Machine-learning estimates for materials that may not exist

[ML-hybrid DFT (HSE06)] ordered Ga0.25Al0.75As (space group P-43m, no. 215), Al-site Be (BeAl) (remark: further charges may be stable): (0/−) CTL above the VBM = 0.04 eV
[ML-DFT (r2SCAN)] Pt4ZrV5 (space group P4/mmm): estimated VBM–CBM gap = 0.00 eV
[ML-DFT (r2SCAN)] amorphous Al44Mg37Si19 oxide (remark: a learned potential made the glass): estimated E_g (with band tails) = 3.99 eV
[ML-hybrid DFT (HSE06)] Lu2NiFeO6 (space group P21/c, no. 14): estimated VBM–CBM gap = 0.61 eV
[an ML model of a dielectric-dependent hybrid + SOC] interface of KSbO3 with SrSnO3, pseudomorphic on NdGaO3(001) (remark: this method failed a lab check): valence-band offset (first layer minus the second layer) = 0.13 eV
[ML-HSE06 + SOC] interface of Zn0.75Cd0.25S0.0625Te0.9375 with CdS1−xSex (x = 0.5), pseudomorphic on ZnTe(001) (remark: this method failed a lab check): conduction-band offset (second layer minus the first layer) = -1.03 eV
[ML-hybrid DFT (HSE06)] Hf2ZrO6 (space group P42/nmc, no. 137): electronic part of the relative permittivity (ε_el) = 4.58
[ML-DFT (r2SCAN)] Nb2Rh4Sc3 (space group C2/m, no. 12), neutral Sc vacancy (VSc), μ_Sc at the Sc-rich limit: formation enthalpy = 2.93 eV
[ML-DFT (r2SCAN)] Mg8PdC4 (space group P-4, no. 81): modulus of rigidity = 43.9 GPa
[ML-HSE06 + SOC] interface of InP with In0.75Ga0.25As0.5625P0.4375, pseudomorphic on InP(110) (remark: this method failed a lab check): conduction-band offset (second layer minus the first layer) = -0.20 eV
[ML-r2SCAN+rVV10] Cu(001) on Ti2N(111) (anti-rutile structure) (remark: this method failed a lab check): W_sep = 2.86 J m⁻²
[ML-DFT (r2SCAN)] Au2Hg3Ga2Se2Cl6(110) slab (space group C2/c, no. 15): IP = 6.58 eV